Neural-network predictions (not simulated directly)

Calculations on ZnHfZr2N (P4/mmm) with ML-r²SCAN yield an absorption of a small sphere in water (700 to 1350 nm) of 5.14 μm²/μm³.